Predictions of a model fitted to DFT for materials that may not exist (not calculations)

crystal  space group  theory  reflectance (633 nm) [%]
Ti3Al8Zn2Hg  P-3m1, no. 164  ML-r2SCAN  57.0
BaMgRhGe2  I-4m2, no. 119  ML-r2SCAN  41.1
In2CoB2  P4/mbm  ML-r2SCAN  54.0
TiNb3Ge2O3  P63/mmc, no. 194  ML-r2SCAN  54.7
NdMg  Cmcm, no. 63  ML-r2SCAN  59.2
La2Ag7Al3  P2/m, no. 10  ML-r2SCAN  59.2
Hf2ZrGa3Pt4Rh2  P2/m, no. 10  ML-r2SCAN  48.8
Ba2InZn3  Fmmm, no. 69  ML-r2SCAN  63.8
Sc2Zr2Ir3  R-3m  ML-r2SCAN  51.0
Ca4Al13Ni9As2Ir  P-6m2, no. 187  ML-r2SCAN  53.7
Ir4Zn5Ga  C2/m, no. 12  ML-r2SCAN  59.8
Ca2Pd3  P-62c  ML-r2SCAN  47.9